| Formula | Space group | Theory | me* [m0] |
|---|---|---|---|
| C12H21ClO3Sn2 | P-1 | ML-r2SCAN+rVV10 | 4 |